a-Sn5Ge26Te69 (at.%) was studied in ML-r2SCAN+rVV10 (remark: a learned potential made the glass), where its Young's modulus equals 22.0 GPa.